Estimated by a model fitted to DFT

HfZrO4 [Pc], nearest-neighbour pair of the Hf_Zr substitutional defect and Li at a site normally held by Hf, an ordered alloy by ML-HSE06 (remark: shallow levels aren't counted) -> -1/-3 level, VBM-referenced 1.6 eV
monoclinic HfO2 [P21/c], complex of Be on the Hf site and Si in place of one Hf atom by ML-HSE06 (remark: shallow levels aren't counted) -> transition level for +1/0 relative to the VBM 0.76 eV